# Machine-learning estimates for real and hypothetical materials (not calculations)

formula & symmetry & case & theory & remark & result \\
\hline
Al4CuGe56 & F-43m & neutral Ge vacancy, Ge-rich & ML-r2SCAN & - & formation enthalpy 1.5 eV \\
W(110)/single-layer PdS$_2$ contact & - & - & ML-r2SCAN+rVV10 with HSE06 band edges & this method failed a lab check & electron barrier height 1.1 eV \\
GaSe(0001) [P6$_3$/mmc] on top of cubic CaF$_2$(111) & - & - & ML-r2SCAN+rVV10 with HSE06 band edges & - & E$_v$(film) - E$_v$(substrate) 4.2 eV \\
Si$_{0.59}$Zr$_{0.41}$O$_{1.581}$N$_{0.279}$ glass & - & - & ML-r2SCAN+rVV10 & a learned potential made the glass & material density 3.7 g/cm^3 \\
Ni$_2$In$_3$ on top of In$_2$AsP(001) & - & - & ML-r2SCAN & - & γ$_{int}$ 0.8 J/m2 \\
Al$_2$CuI$_4$Br & Fdd2 & - & ML-r2SCAN+rVV10 & - & estimated band-gap energy 2.8 eV \\
cubic CaS(100) on top of orthorhombic OsSb$_2$(010) & - & - & ML-r2SCAN+rVV10 with HSE06 band edges & - & E$_v$(film) - E$_v$(substrate) -0.7 eV \\
K2Mn3GeO12 & C2/m & - & ML-r2SCAN+U and HSE06 & - & low-frequency dielectric constant 12 \\